Estimates, from a fitted model

# ML-estimated room-temperature thermal conductivity [W/(m K)]; ML-estimated shear modulus [GPa]; ML-estimated Debye θ [kelvins]
Cu3NbS3.87Se0.13 3.67 25.4 289
In3Ag3Ni2Se8 0.63 17.0 176
Tl0.6Li0.4AgTe 0.330 10.8 130
MgBeGeO4 (Pnma, orthorhombic) 6.0 78 665
Ga4Co3As6O24 3.36 38.5 406
Co2Si3 25.9 97 605
SbS 1.44 15.5 202
CsCu1.6O0.4Br3 0.51 6.2 120
Cr0.3CuSn1.7S4 1.14 26.8 267
Mn3Y3SbTe6 1.31 22.3 198
Bi2Te2.69Se0.31 1.06 19.0 161
Cu3LaS4 4.66 29.9 286
Fe2GeO5 6.9 67 540
Ba1.2La0.001F1.8 12.9 18.8 236
In2K2SiS6 1.15 12.2 216
ZrAs0.25B0.75 (P6_3/mmc, hexagonal) 24.2 119 540
Mn8Ca2Ge5 3.13 53 369
SnAl2ZnP4 14.5 45.4 425
SrLaCuNbO6 2.17 68 413
YPdAs 2.38 48.6 285
NaYMo2O8 2.98 33.2 366
Sc1.26Yb0.74Ti2O7 (C2/m, monoclinic) 3.04 82 561
Co7Ce2P4 4.14 83 431
EuBr3 1.14 11.0 149
Sr4LuAs2 0.90 20.7 201
K0.97Cs0.03Br 2.88 7.5 166
In3AsSe3 (Cm, monoclinic) 1.53 16.2 186
Eu2GdNbO7 1.52 72 407
Zn0.36Mg0.64Se 3.76 19.9 260
Cs2NiAs2 0.98 9.7 143
Yb1.8Sc0.2Si2O7 4.19 67 500
CeIn2.55Sn0.45 12.6 28.9 194